{"formula": "GaGeNi4Os2", "sg": "No. 115", "xc": "ML-r2SCAN meta-GGA", "root-mean-square Fermi velocity [×10⁵ m/s]": 3.11}
{"formula": "CaGe2Ni3", "sg": "No. 2", "xc": "ML-r2SCAN meta-GGA", "root-mean-square Fermi velocity [×10⁵ m/s]": 3.26}
{"formula": "GeRh2V", "sg": "No. 139", "xc": "ML-r2SCAN meta-GGA", "root-mean-square Fermi velocity [×10⁵ m/s]": 3.29}
{"formula": "BaLaRhSi2Sn", "sg": "No. 69", "xc": "ML-r2SCAN meta-GGA", "root-mean-square Fermi velocity [×10⁵ m/s]": 3.47}
{"formula": "Ba2Pt3RuSi4", "sg": "No. 129", "xc": "ML-r2SCAN meta-GGA", "root-mean-square Fermi velocity [×10⁵ m/s]": 5.15}
{"formula": "BaPt2Zn3", "sg": "No. 12", "xc": "ML-r2SCAN meta-GGA", "root-mean-square Fermi velocity [×10⁵ m/s]": 5.39}
{"formula": "AuGa4OSn", "sg": "No. 63", "xc": "ML-r2SCAN meta-GGA", "root-mean-square Fermi velocity [×10⁵ m/s]": 8.2}
{"formula": "CaFe3CoP", "sg": "P-6m2", "xc": "ML-r2SCAN meta-GGA", "root-mean-square Fermi velocity [×10⁵ m/s]": 3.07}
{"formula": "AgBaMgNi", "sg": "No. 1", "xc": "ML-r2SCAN meta-GGA", "root-mean-square Fermi velocity [×10⁵ m/s]": 4.26}
{"formula": "AuN2NiTi4", "sg": "No. 187", "xc": "ML-r2SCAN meta-GGA", "root-mean-square Fermi velocity [×10⁵ m/s]": 2.91}
{"formula": "C3Co3Mo4Nb2", "sg": "No. 15", "xc": "ML-r2SCAN meta-GGA", "root-mean-square Fermi velocity [×10⁵ m/s]": 2.11}
{"formula": "Fe2Ir12MgPd", "sg": "No. 8", "xc": "ML-r2SCAN meta-GGA", "root-mean-square Fermi velocity [×10⁵ m/s]": 2.52}